Within ML-r2SCAN meta-GGA, triclinic LiTlP₂O₇ (space group P1̄, #2) is found to have an average electron effective mass of 0.76 m_e.
monoclinic C₁₂H₁₂CaCl₂As₂ (space group C2/c, #15) was studied in ML-r2SCAN+rVV10, where its shear modulus of elasticity equals 5.9 GPa.